Rough figures, taken from calculations and perturbed at random

When Mg on Si's site next to interstitial Cu in α-quartz SiO2 in P3221 is calculated with approximate hybrid DFT (HSE06) (remark: Mg_Si–Cu_i(+1) can rearrange into a lower defect; Mg_Si–Cu_i(0) can rearrange into a lower defect; Mg_Si–Cu_i can rearrange into a lower defect), the (+/0) level relative to the valence band maximum is 1.33 eV.
When a nearest-neighbor Si$_\text{Hf}$–C$_\text{O}$ pair in o-HfO$_2$ in Pca2$_1$ is calculated with approximate hybrid DFT (HSE06) (remark: the host may rearrange around C_O–Si_Hf(+6); C_O–Si_Hf(+6) may not be converged; the host may rearrange around C_O(+6); C_O(+6) may not be converged), the E$_{bind}$ (C$_\text{O}^{6+}$ + Si$_\text{Hf}^{0}$ → (C$_\text{O}$-Si$_\text{Hf}$)$^{6+}$, positive = bound) is 1.91 eV.
When a nearest-neighbor Zn$_\text{Ga}$–Zn$_\text{Ga}$ pair in GaInO$_4$Zn in P2/m (ordered alloy) is calculated with approximate hybrid DFT (HSE06), the (0/−) level relative to the valence band maximum is 1.03 eV.
We ran approximate hybrid DFT (HSE06) on a nearest-neighbor N$_\text{O}$–Mg$_\text{Al}$ pair in α-Al$_2$O$_3$ in R$\bar{3}$c (remark: Mg_Al–N_O(-2) is lower with its parts further apart) and found that its (−/2−) level's depth below the conduction band minimum is 4.22 eV.
When La$_\text{i}$ diffusion in wurtzite BeO in P6$_3$mc (q=+3) is calculated with approximate hybrid DFT (HSE06), the 3D migration barrier is 3.09 eV.
When vanadium migration by the interstitial mechanism in SiC in P63mc (4H, charge 0, unpaired electrons: 1) is calculated with approximate DFT (r2SCAN) (remark: The lowest form's or the saddle's largest moves, in the smaller cell and then in HSE06, add up to over 0.8 Å, so HSE06's value is less sure), the E$_m$ in the (0 0 1) plane is 2.75 eV.
We ran approximate hybrid DFT (HSE06) on a nearest-neighbor H$_\text{i}$–N$_\text{O}$ pair in tetragonal rutile O$_2$Sn and found that its (2+/+) level's depth below the conduction band minimum is 2.15 eV.
When Ta$_\text{i}$ diffusion in Si (q=0, unpaired electrons: 1) is calculated with approximate hybrid DFT (HSE06) (remark: If the spin changes on the way, to 3 unpaired electrons, the barrier in r2SCAN could be as low as 2.43 eV; If the spin changes on the way, to 3 unpaired electrons, the barrier in HSE06 could be as low as 2.36 eV), the 3D migration barrier is 2.56 eV.
When B$_\text{i}$ diffusion in fluorite-type CaF$_2$ in Fm$\bar{3}$m (q=+3) is calculated with approximate hybrid DFT (HSE06) (remark: 1 of the search's elastic bands or relaxations gave no result, which could hide a lower path), the 3D migration barrier is 0.63 eV.
We ran approximate hybrid DFT (HSE06) on N on P's site next to Zn on In's site in zinc-blende InP in F-43m and found that its E$_{bind}$ (Fermi level in the middle of the gap, positive = bound) is 0.02 eV.
When Ge on Si's site next to Si on N's site in beta-Si3N4 in P63/m is calculated with approximate hybrid DFT (HSE06) (remark: Ge_Si–Si_N(0) can rearrange into a lower defect; Ge_Si–Si_N can rearrange into a lower defect), the E$_{bind}$ (neutral pair from neutral constituents, positive = bound) is 1.44 eV.
We ran approximate hybrid DFT (HSE06) on a nearest-neighbor N$_\text{O}$–Al$_\text{Zr}$ pair in baddeleyite (O$_2$Zr) (remark: Al_Zr–N_O(+4) has rearranged away from the named sites) and found that its (4+/3+) level relative to the valence band maximum is 0.8 eV.
We ran approximate hybrid DFT (HSE06) on a nearest-neighbor F$_\text{i}$–V$_\text{In}$ pair in bixbyite In$_2$O$_3$ in Ia$\bar{3}$ (remark: v_In–F_i(-2) can rearrange into a lower defect; the host may rearrange around v_In–F_i(-2); v_In–F_i(-4) may not be converged; v_In–F_i can rearrange into a lower defect; at or just beyond a band edge in HSE06) and found that its (2−/4−) level's depth below the conduction band minimum is -0.56 eV.
When interstitial vanadium diffusion in bulk 2H-S$_2$W in P6$_3$/mmc (q=+2, unpaired electrons: 3) is calculated with approximate hybrid DFT (HSE06) (remark: r2SCAN's barrier changed by -0.15 eV from the smaller supercell to the larger, so it may not be converged in the cell's size), the E$_m$ in the (0 0 1) plane is 1.27 eV.
When a nearest-neighbor V$_\text{O}$–Sc$_\text{Mg}$ pair in MgO is calculated with approximate hybrid DFT (HSE06), the E$_{bind}$ (Sc$_\text{Mg}^{0}$ + V$_\text{O}^{0}$ → (Sc$_\text{Mg}$-V$_\text{O}$)$^{0}$, positive = bound) is 0.55 eV.
When a nearest-neighbor V$_\text{B}$–C$_\text{N}$ pair in cubic BN is calculated with approximate hybrid DFT (HSE06) (remark: C_N–v_B(+1) can rearrange into a lower defect; C_N–v_B can rearrange into a lower defect), the E$_{bind}$ (C$_\text{N}^{+}$ + V$_\text{B}^{0}$ → (C$_\text{N}$-V$_\text{B}$)$^{+}$, positive = bound) is 1.87 eV.
We ran approximate hybrid DFT (HSE06) on a nearest-neighbor N$_\text{i}$–Si$_\text{Ga}$ pair in GaN and found that its E$_{bind}$ (Si$_\text{Ga}^{+}$ + N$_\text{i}^{-}$ → (Si$_\text{Ga}$-N$_\text{i}$)$^{0}$, positive = bound) is 0.9 eV.
We ran approximate DFT (r2SCAN) on interstitial vanadium diffusion in bixbyite O$_3$Y$_2$ in Ia$\bar{3}$ (q=+2, unpaired electrons: 3) and found that its 3D migration barrier is 1.86 eV.
When a nearest-neighbor V$_\text{O}$–V$_\text{O}$ pair in Cu$_2$O in Pn$\bar{3}$m is calculated with approximate hybrid DFT (HSE06), the E$_{bind}$ (Fermi level in the middle of the gap, positive = bound) is 0.22 eV.
When a nearest-neighbor V$_\text{Ga}$–Si$_\text{Ga}$ pair in GaP is calculated with approximate hybrid DFT (HSE06) (remark: Si_Ga–v_Ga can rearrange into a lower defect; v_Ga can rearrange into a lower defect), the E$_{bind}$ (Si$_\text{Ga}^{+}$ + V$_\text{Ga}^{0}$ → (Si$_\text{Ga}$-V$_\text{Ga}$)$^{+}$, positive = bound) is 0.14 eV.
We ran approximate hybrid DFT (HSE06) on a nearest-neighbor V$_\text{O}$–Si$_\text{Ga}$ pair in beta-Ga$_2$O$_3$ in C2/m (remark: Si_Ga–v_O(+3) has rearranged away from the named sites) and found that its (3+/+) level relative to the valence band maximum is 2.7 eV.
When a nearest-neighbor V$_\text{Ge}$–Hf$_\text{Ge}$ pair in α-quartz GeO$_2$ in P3$_1$21 is calculated with approximate hybrid DFT (HSE06) (remark: v_Ge can rearrange into a lower defect), the E$_{bind}$ (Fermi level in the middle of the gap, positive = bound) is 2.15 eV.
When a nearest-neighbor Si$_\text{Hf}$–Al$_\text{Zr}$ pair in ordered Hf$_{0.5}$Zr$_{0.5}$O$_2$ in Pc (ordered alloy) is calculated with approximate hybrid DFT (HSE06) (remark: some electrons of Al_Zr–Si_Hf(-2) may be the host's own), the (−/2−) level relative to the valence band maximum is 5.51 eV.
We ran approximate DFT (r2SCAN) on Zn migration by the interstitial mechanism in WSe2 in P63/mmc (bulk 2H, charge 0) and found that its E$_m$ in the (0 0 1) plane is 0.84 eV.